# Properties predicted by machine learning for materials that may not exist

Compound & Theory & Remark & Result \\
\hline
GaSb with an InLaO$_3$ overlayer & ML-r2SCAN with hybrid band edges & a learned potential made the glass; this method failed a lab check & conduction band offset (InLaO$_3$ relative to GaSb) 0.60 eV \\
1L-WSe$_2$ with a BaZrO$_3$ overlayer & ML-r2SCAN with hybrid band edges & a learned potential made the glass; this method failed a lab check & conduction band offset (BaZrO$_3$ relative to WSe$_2$) 2.80 eV \\
1L-WSe$_2$ with a La$_{0.8}$Hf$_{0.2}$O$_{1.37}$N$_{0.15}$ overlayer & ML-r2SCAN with hybrid band edges & a learned potential made the glass; this method failed a lab check & conduction band offset (La$_{0.8}$Hf$_{0.2}$O$_{1.37}$N$_{0.15}$ relative to WSe$_2$) 2.79 eV \\
GaN with a Sn$_{0.9}$Tm$_{0.1}$O$_{1.95}$ overlayer & ML-r2SCAN with hybrid band edges & a learned potential made the glass; this method failed a lab check; 4f levels left out & conduction band offset (Sn$_{0.9}$Tm$_{0.1}$O$_{1.95}$ relative to GaN) -1.06 eV \\
amorphous Si0.9Y0.1O1.95 on Ge & ML-r2SCAN with hybrid band edges & a learned potential made the glass; this method failed a lab check & conduction band offset (Si$_{0.9}$Y$_{0.1}$O$_{1.95}$ relative to Ge) 4.26 eV \\
1L-MoTe$_2$ with a BaO overlayer & ML-r2SCAN with hybrid band edges & a learned potential made the glass; this method failed a lab check & conduction band offset (BaO relative to MoTe$_2$) 2.16 eV \\
GaN with a LaO$_{1.29}$N$_{0.14}$ overlayer & ML-r2SCAN with hybrid band edges & a learned potential made the glass; this method failed a lab check & conduction band offset (La$_1$O$_{1.29}$N$_{0.14}$ relative to GaN) 1.16 eV \\
4H-SiC with a HfO$_2$ overlayer & ML-r2SCAN with hybrid band edges & a learned potential made the glass; this method failed a lab check & conduction band offset (HfO$_2$ relative to 4H-SiC) 0.88 eV \\
amorphous La0.6Sn0.4O1.7 on AlGaAs2 & ML-r2SCAN with hybrid band edges & a learned potential made the glass; this method failed a lab check & conduction band offset (La$_{0.6}$Sn$_{0.4}$O$_{1.7}$ relative to AlGaAs$_2$) 0.10 eV \\
1L-WS$_2$ with a Sc$_{0.6}$B$_{0.4}$O$_{1.1}$N$_{0.47}$ overlayer & ML-r2SCAN with hybrid band edges & a learned potential made the glass; this method failed a lab check & conduction band offset (Sc$_{0.6}$B$_{0.4}$O$_{1.1}$N$_{0.47}$ relative to WS$_2$) 1.94 eV \\
Ge$_7$Sn with an AlSmO$_3$ overlayer & ML-r2SCAN with hybrid band edges & a learned potential made the glass; this method failed a lab check; 4f levels left out & conduction band offset (AlSmO$_3$ relative to Ge$_7$Sn) 3.21 eV \\
InSb with an AlNbO$_4$ overlayer & ML-r2SCAN with hybrid band edges & a learned potential made the glass; this method failed a lab check & conduction band offset (AlNbO$_4$ relative to InSb) 2.28 eV \\
4H-SiC with a Ti$_{0.9}$Mg$_{0.1}$O$_{1.9}$ overlayer & ML-r2SCAN with hybrid band edges & a learned potential made the glass; this method failed a lab check & conduction band offset (Ti$_{0.9}$Mg$_{0.1}$O$_{1.9}$ relative to 4H-SiC) -0.39 eV \\
Ge with a Zn$_{0.9}$La$_{0.1}$O$_{1.5}$ overlayer & ML-r2SCAN with hybrid band edges & a learned potential made the glass; this method failed a lab check & conduction band offset (Zn$_{0.9}$La$_{0.1}$O$_{1.5}$ relative to Ge) 0.57 eV \\
amorphous Sc0.8B0.2O1.5 on Si & ML-r2SCAN with hybrid band edges & a learned potential made the glass; this method failed a lab check & conduction band offset (Sc$_{0.8}$B$_{0.2}$O$_{1.5}$ relative to Si) 1.77 eV \\
amorphous N0.6La0.4O2.1 on Si & ML-r2SCAN with hybrid band edges & a learned potential made the glass; this method failed a lab check & conduction band offset (N$_{0.6}$La$_{0.4}$O$_{2.1}$ relative to Si) 1.50 eV \\
amorphous Lu0.6P0.4O1.16N0.5 on GaN & ML-r2SCAN with hybrid band edges & a learned potential made the glass; this method failed a lab check & conduction band offset (Lu$_{0.6}$P$_{0.4}$O$_{1.16}$N$_{0.5}$ relative to GaN) 2.48 eV \\
GaN with a La$_{0.6}$Ga$_{0.4}$O$_{1.5}$ overlayer & ML-r2SCAN with hybrid band edges & a learned potential made the glass; this method failed a lab check & conduction band offset (La$_{0.6}$Ga$_{0.4}$O$_{1.5}$ relative to GaN) 1.44 eV \\
InAs with a La$_{0.6}$Sr$_{0.4}$O$_{1.3}$ overlayer & ML-r2SCAN with hybrid band edges & a learned potential made the glass; this method failed a lab check & conduction band offset (La$_{0.6}$Sr$_{0.4}$O$_{1.3}$ relative to InAs) 2.96 eV \\
3C-SiC with a B$_{0.7}$Ca$_{0.3}$O$_{1.35}$ overlayer & ML-r2SCAN with hybrid band edges & a learned potential made the glass; this method failed a lab check & conduction band offset (B$_{0.7}$Ca$_{0.3}$O$_{1.35}$ relative to 3C-SiC) 3.61 eV \\
1L-WSe$_2$ with an ErScO$_3$ overlayer & ML-r2SCAN with hybrid band edges & a learned potential made the glass; this method failed a lab check; 4f levels left out & conduction band offset (ErScO$_3$ relative to WSe$_2$) 2.51 eV \\
4H-SiC with a Nd$_{0.6}$Si$_{0.4}$N$_{1.13}$ overlayer & ML-r2SCAN with hybrid band edges & a learned potential made the glass; this method failed a lab check; 4f levels left out & conduction band offset (Nd$_{0.6}$Si$_{0.4}$N$_{1.13}$ relative to 4H-SiC) 0.10 eV \\
SiGe$_3$ with a Ga$_{0.7}$Al$_{0.3}$O$_{0.91}$N$_{0.39}$ overlayer & ML-r2SCAN with hybrid band edges & a learned potential made the glass; this method failed a lab check & conduction band offset (Ga$_{0.7}$Al$_{0.3}$O$_{0.91}$N$_{0.39}$ relative to SiGe$_3$) 0.40 eV \\
1L-WS$_2$ with a Ga$_{0.8}$Mg$_{0.2}$O$_{1.02}$N$_{0.25}$ overlayer & ML-r2SCAN with hybrid band edges & a learned potential made the glass; this method failed a lab check & conduction band offset (Ga$_{0.8}$Mg$_{0.2}$O$_{1.02}$N$_{0.25}$ relative to WS$_2$) 0.36 eV \\
1L-WSe$_2$ with a Si$_{0.6}$Sc$_{0.4}$O$_{1.8}$ overlayer & ML-r2SCAN with hybrid band edges & a learned potential made the glass; this method failed a lab check & conduction band offset (Si$_{0.6}$Sc$_{0.4}$O$_{1.8}$ relative to WSe$_2$) 1.89 eV \\
1L-MoS$_2$ with a La$_{0.5}$Si$_{0.5}$O$_{1.5}$N$_{0.17}$ overlayer & ML-r2SCAN with hybrid band edges & a learned potential made the glass; this method failed a lab check & conduction band offset (La$_{0.5}$Si$_{0.5}$O$_{1.5}$N$_{0.17}$ relative to MoS$_2$) 3.27 eV \\
GaN with an Al$_{0.5}$Sm$_{0.5}$O$_{1.29}$N$_{0.14}$ overlayer & ML-r2SCAN with hybrid band edges & a learned potential made the glass; this method failed a lab check; 4f levels left out & conduction band offset (Al$_{0.5}$Sm$_{0.5}$O$_{1.29}$N$_{0.14}$ relative to GaN) 1.74 eV \\
InP with a Hf$_{0.6}$La$_{0.4}$O$_{1.8}$ overlayer & ML-r2SCAN with hybrid band edges & a learned potential made the glass; this method failed a lab check & conduction band offset (Hf$_{0.6}$La$_{0.4}$O$_{1.8}$ relative to InP) 2.65 eV \\
1L-WSe$_2$ with an Y$_{0.9}$Er$_{0.1}$O$_{1.5}$ overlayer & ML-r2SCAN with hybrid band edges & a learned potential made the glass; this method failed a lab check; 4f levels left out & conduction band offset (Y$_{0.9}$Er$_{0.1}$O$_{1.5}$ relative to WSe$_2$) 2.68 eV \\
amorphous La0.8Zr0.2O2 on Si3Ge & ML-r2SCAN with hybrid band edges & a learned potential made the glass; this method failed a lab check & conduction band offset (La$_{0.8}$Zr$_{0.2}$O$_2$ relative to Si$_3$Ge) 2.11 eV \\
GaN with a Ta$_{0.9}$Ge$_{0.1}$O$_{2.45}$ overlayer & ML-r2SCAN with hybrid band edges & a learned potential made the glass; this method failed a lab check & conduction band offset (Ta$_{0.9}$Ge$_{0.1}$O$_{2.45}$ relative to GaN) 1.30 eV \\
GaN with a Lu$_{0.6}$Nd$_{0.4}$O$_{1.09}$N$_{0.27}$ overlayer & ML-r2SCAN with hybrid band edges & a learned potential made the glass; this method failed a lab check; 4f levels left out & conduction band offset (Lu$_{0.6}$Nd$_{0.4}$O$_{1.09}$N$_{0.27}$ relative to GaN) 1.03 eV \\